Machine-learning estimates for known or invented materials (not simulated directly):

Li3NaBaBr6 [R-3c, no. 167] was studied in ML-r²SCAN and r²SCAN+rVV10, where its static dielectric constant ε_0 equals 9.9.
A dilute Au impurity in Nb [Im-3m, no. 229] was studied in ML-r2SCAN, where its heat of solution ΔH_sol from the pure element equals -0.66 eV.
Bi9VAs2O21 [Cc, no. 9] was studied in ML-HSE06 (remark: without LO-TO splitting), where its highest Γ-point phonon frequency equals 887 cm-1.
glassy 61.6ZrO2·30.3TiO2·8.1P2O5 was studied in ML-r²SCAN+rVV10 (remark: a learned potential made the glass), where its mass density equals 4.55 g/cm3.
SnCdAg2Se4 [Pm, no. 6] was studied in ML-r²SCAN+rVV10 (remark: without LO-TO splitting), where its highest Γ-point phonon frequency equals 237 cm-1.
SrSnO3/PbHfO3 on KTaO3(001) was studied in an ML model of a dielectric-dependent hybrid+SOC (remark: this method failed a lab check), where its CBO (PbHfO3 relative to SrSnO3) equals -0.07 eV.
Ga3CoMo2 [P4132, no. 213] was studied in ML-r2SCAN, where its bare plasma frequency ω_pl equals 2.10 eV.
the Nb3Sb/germanium(111) contact was studied in ML-r2SCAN, where its specific interfacial energy equals 0.71 J/m^2.